Machine-learning estimates, not calculations

Calculations on MgO (100)/Y2Ge2O7 (001) with ML-predicted r2SCAN+rVV10 yield an ideal work of separation (W_sep) of 1.07 J/m2.
Calculations on ThIr5 (11-21)/Ag4SiO4 (110) with ML-predicted r2SCAN+rVV10 (remark: this method failed a lab check: work of separation) yield an ideal work of separation (W_sep) of 2.78 J/m2.
With ML-predicted r2SCAN+rVV10, we obtain for CuBr (111)A/LaOF (101) an ideal work of separation (W_sep) of 0.7 J/m2.
Calculations on YRh2 (110)/ZrSiSe (001) with ML-predicted r2SCAN+rVV10 yield an ideal work of separation (W_sep) of 1.72 J/m2.
Calculations on NbTe4 (100)/TaAs (001) with ML-predicted r2SCAN+rVV10 yield an ideal work of separation (W_sep) of 2.07 J/m2.
With ML-predicted r2SCAN+rVV10, we obtain for Ta2N (0001)/α-W (111) an ideal work of separation (W_sep) of 5.42 J/m2.
With ML-predicted r2SCAN+rVV10, we obtain for I-42d CaGeN2(001) on Fm-3m TmN(100) an ideal work of separation (W_sep) of 1.55 J/m2.
With ML-predicted r2SCAN+rVV10, we obtain for AgGaTe2 (101)/Ba4As2O (110) an ideal work of separation (W_sep) of 0.89 J/m2.
With ML-predicted r2SCAN+rVV10, we obtain for TiO (001)/TiO2 (100) (P4_2/mnm) (remark: this method failed a lab check: work of separation) an ideal work of separation (W_sep) of 2.53 J/m2.
Calculations on I4/mmm ZrH2(101) on Pm-3m SrMg(100) with ML-predicted r2SCAN+rVV10 yield an ideal work of separation (W_sep) of 1.46 J/m2.
With ML-predicted r2SCAN+rVV10, we obtain for CuAl2 (101)/CoB (001) an ideal work of separation (W_sep) of 3.61 J/m2.
Calculations on I4/mcm CuAl2(101) on P21/c Ba2TiO4(001) with ML-predicted r2SCAN+rVV10 (remark: this method failed a lab check: work of separation) yield an ideal work of separation (W_sep) of 1 J/m2.
Calculations on Pm-3m Pd3Sn(111) on P-6m2 MoP(0001) with ML-predicted r2SCAN+rVV10 yield an ideal work of separation (W_sep) of 3.91 J/m2.
Calculations on Fd-3m ScNi2(111) on Fm-3m ThN(111) with ML-predicted r2SCAN+rVV10 yield an ideal work of separation (W_sep) of 3.83 J/m2.
Calculations on Mg4Ta2O9 (0001)/CaPtF6 (01-12) with ML-predicted r2SCAN+rVV10 yield an ideal work of separation (W_sep) of 0.9 J/m2.
With ML-predicted r2SCAN+rVV10, we obtain for Pm-3m ZrRu(100) on P42/mnm TiO2(100) (remark: this method failed a lab check: work of separation) an ideal work of separation (W_sep) of 2.81 J/m2.
With ML-predicted r2SCAN+rVV10, we obtain for HoRh (110)/PmPo (100) an ideal work of separation (W_sep) of 1.79 J/m2.
Calculations on P-6m2 TaN(10-10) on P63/mmc ScTe(10-11) with ML-predicted r2SCAN+rVV10 yield an ideal work of separation (W_sep) of 1.71 J/m2.
With ML-predicted r2SCAN+rVV10, we obtain for Pmmn Cu3Al(021) on Fm-3m KH(100) (remark: this method failed a lab check: work of separation) an ideal work of separation (W_sep) of 1.08 J/m2.
Calculations on V2GaC (10-10)/HoTe (100) with ML-predicted r2SCAN+rVV10 yield an ideal work of separation (W_sep) of 1.25 J/m2.
With ML-predicted r2SCAN+rVV10, we obtain for Ti3Se4 (10-10)/ScAlO3 (100) (remark: this method failed a lab check: work of separation) an ideal work of separation (W_sep) of 1.47 J/m2.
Calculations on TaGe2 (10-10)/AgSbF6 (110) with ML-predicted r2SCAN+rVV10 (remark: this method failed a lab check: work of separation) yield an ideal work of separation (W_sep) of 2.72 J/m2.
With ML-predicted r2SCAN+rVV10, we obtain for V2AlC (0001)/ZrSi2 (001) an ideal work of separation (W_sep) of 4.27 J/m2.
Calculations on R-3m CdCl2(0001) on P-3m1 Nd2O3(0001) with ML-predicted r2SCAN+rVV10 yield an ideal work of separation (W_sep) of 0.42 J/m2.
With ML-predicted r2SCAN+rVV10, we obtain for Pm-3m TmTl(110) on Fd-3m Si(110) (remark: this method failed a lab check: work of separation) an ideal work of separation (W_sep) of 2.45 J/m2.
Calculations on Er (0001)/NbIr (101) with ML-predicted r2SCAN+rVV10 yield an ideal work of separation (W_sep) of 3.67 J/m2.
With ML-predicted r2SCAN+rVV10, we obtain for Ag2BaSnSe4 (001)/SrCO3 (101) an ideal work of separation (W_sep) of 0.44 J/m2.
With ML-predicted r2SCAN+rVV10, we obtain for the Ta (110)/Ta-terminated tungsten carbide-structured TaN (0001) interface (remark: this method has passed no lab check, and failed one on pairs that react) a separation work of 5.65 J/m2.
With ML-predicted r2SCAN+rVV10, we obtain for SrPd5 (0001)/GdGaO3 (110) (remark: this method failed a lab check: work of separation) an ideal work of separation (W_sep) of 1.8 J/m2.
With ML-predicted r2SCAN+rVV10, we obtain for LuS (100)/Nb5Si3 (110) an ideal work of separation (W_sep) of 2.13 J/m2.
With ML-predicted r2SCAN+rVV10, we obtain for PdHg (101)/ZrSiSe (001) an ideal work of separation (W_sep) of 0.73 J/m2.
Calculations on the Pd (111)/Mo2B (101) interface with ML-predicted r2SCAN+rVV10 (remark: this method has passed no lab check, and failed one on pairs that react) yield a separation work of 4.53 J/m2.